Machine-learning estimates, not calculations

Formula, Theory, Remark, Work of separation [J/m²]
PdHg(110)/gallium arsenide (110) junction, ML-estimated r²SCAN+rVV10, this method failed a lab check: work of separation, 1.05
nickel fluoride (100)/RbSmO2(0001) junction, ML-estimated r²SCAN+rVV10, -, 0.31
VTc(110)/tantalum diboride (10-11) junction, ML-estimated r²SCAN+rVV10, -, 4.86
dicesium trisulfide (010)/iridium triphosphide (100) junction, ML-estimated r²SCAN+rVV10, -, 0.75
strontium fluoride (111) with a Cu3Au(111) overlayer, ML-estimated r²SCAN+rVV10, this method failed a lab check: a work of adhesion's change between two substrates, 0.48
tantalum(110)/yttrium disilicate (010) junction, ML-estimated r²SCAN+rVV10, this method failed a lab check: work of separation, 1.39
I41md TaAs(103) on Pm-3m HfRu(100), ML-estimated r²SCAN+rVV10, -, 3.61
platinum manganese (001)/chromium tetraboride (100) junction, ML-estimated r²SCAN+rVV10, -, 5.65
ceria(110) with a cobalt(0001) overlayer, ML-estimated r²SCAN+rVV10, this method failed a lab check: a work of adhesion's change between two substrates, 1.61
baddeleyite-type zirconia(001) with a cadmium(0001) overlayer, ML-estimated r²SCAN+rVV10, this method failed a lab check: a work of adhesion's change between two substrates, 0.51
LaMg3(111)/VIr3(100) junction, ML-estimated r²SCAN+rVV10, -, 3.78
tantalum pentoxide (110)/boron phosphide (110) junction, ML-estimated r²SCAN+rVV10, -, 0.83
YbIn(100)/Mn2Au(001) junction, ML-estimated r²SCAN+rVV10, -, 2.63
holmium(10-10)/ruthenium diphosphide (010) junction, ML-estimated r²SCAN+rVV10, this method failed a lab check: work of separation, 3.49
I4/mmm Pa(110) on P63/mmc Ta2GaC(0001), ML-estimated r²SCAN+rVV10, -, 4.64
VTc(111)/HoHg(100) junction, ML-estimated r²SCAN+rVV10, -, 3.73
Fd-3m Bi2Ir2O7(110) on Pm-3m PrHg(110), ML-estimated r²SCAN+rVV10, -, 3.65
tungsten carbide (10-10)/YbHg(110) junction, ML-estimated r²SCAN+rVV10, -, 2.54
magnesium silicon nitride (100) with a scandium(0001) overlayer, ML-estimated r²SCAN+rVV10, this method failed its lab check, 2.81
niobium tetratelluride (100)/sodium chloride (110) junction, ML-estimated r²SCAN+rVV10, this method failed a lab check: work of separation, 0.21
thorium monotelluride (110)/fcc cobalt(100) junction, ML-estimated r²SCAN+rVV10, -, 2.96
Pbam Y4C5(110) on Pnma BaSi2O5(100), ML-estimated r²SCAN+rVV10, this method failed a lab check: work of separation, 0.8
monoclinic bismuth vanadate (11-1)/Ag2ZnSiS4(010) junction, ML-estimated r²SCAN+rVV10, -, 0.54
P-3m1 SrMg2N2(0001) on R-3m RbSmO2(0001), ML-estimated r²SCAN+rVV10, -, 0.22
rhodium monotelluride (10-10)/Ti9Se2(010) junction, ML-estimated r²SCAN+rVV10, -, 1.56
AlB2-type yttrium disilicide (10-11)/sodium(100) junction, ML-estimated r²SCAN+rVV10, -, 0.82
dititanium oxide (01-11)/Co2MnGe(100) junction, ML-estimated r²SCAN+rVV10, -, 3.97
LaRh2(111)/rhodium(111) junction, ML-estimated r²SCAN+rVV10, -, 3.58
gold(100)/copper gallium diselenide (110) junction, ML-estimated r²SCAN+rVV10, this method failed a lab check: work of separation, 1.08
Si2CN4(100)/strontium chloride (111) junction, ML-estimated r²SCAN+rVV10, -, 0.56
ThNi2(10-10)/cesium zirconium chloride (110) junction, ML-estimated r²SCAN+rVV10, this method failed a lab check: work of separation, 0.54
lanthanum antimonide (100)/lanthanum bismuthide (100) junction, ML-estimated r²SCAN+rVV10, -, 1.25